Output of a DFT surrogate for known or invented materials

We ran ML-r²SCAN+rVV10 on a bilayer of Nb2PdS6 (remark: this method failed a lab check) and found that its work of separation is 0.350 J/m2.

We ran ML-r²SCAN+rVV10 on AlGa2BiH2Se7 (R3) and found that its conduction-band effective mass is 0.59 m_e.